Estimates, from a fitted model

Columns: ML-estimated thermal conductivity [W/(m K)]; ML-estimated polycrystalline shear modulus [gigapascals]; ML-estimated Young's modulus [GPa]; ML-estimated highest Γ-point phonon frequency [cm⁻¹]
VIn₂ | 3.4 45.6 114 230
Cs₀.₀₄K₀.₉₆LaO₆Ti₂ | 2.4 87 213 850
HfCl₅ (No. 14) | 1.2 6.9 17.5 410
La₁.₃₆Gd₀.₆₄Zr₂O₇ | 1.4 83 212 770
Rb₂Al₂As₃ | 1.7 15.1 37.8 420
BrNiSn | 24 25.4 69 230
Cs₃MnP₁₁O₃₁ | 2.6 22.3 53 1300
Cs₅Zn₂ICl₈ | 0.51 6.1 15.7 280
Al₀.₇In₀.₃As (No. 216) | 10 37.9 94 360
Ca5Cr2Bi6 | 5.4 21.3 53 250
Mg₃Ge₀.₀₃Bi₁.₉₇ | 1.3 13.7 35.6 240
NbNiSn | 6.7 64 173 250
Bi₀.₇₂Sb₁.₂₈Se₃ | 0.64 15.9 39.6 210
CoCu₂BiS₂ | 1.0 25.0 66 350
Sb₃GaInAl | 4.4 27.7 68 320
Li₂Ti₃Fe₄O₁₁ | 2.7 56 148 730
LaOPS2 | 1.8 23.1 59 800
Rb₂AgP | 1.0 9.2 24.0 300
Rb₁₂Lu₂Ge₃S₁₅ | 0.67 10.1 26.0 420
EuCu₂P₂ | 11 46.5 116 310
Tl₃AgO₂ | 1.1 10.7 28.2 400
LaSeCl | 1.4 30.1 76 230
SrTa₂Sn₂O₁₀ | 2.5 62 161 880
BeK₆Se₁₁Sn₂Zn₃ | 0.73 12.3 30.9 470
KCrNO₂ | 3.1 20.4 52 1200
Tb₂As₇Rh₁₂ | 5.7 65 173 290
Yb₂Ge₂S₇ | 1.7 22.3 60 430
SrRb₇Tl₂Cl₁₅ | 0.55 6.7 17.3 280
BeAl₁.₉₈Cr₀.₀₂O₄ | 29 160 397 900
K₅Co₂Ta₅ | 11 11.8 30.8 330
ZnBiPbS3F (P4/nmm) | 0.73 25.3 64 360
LuO₃ | 3.2 55 141 980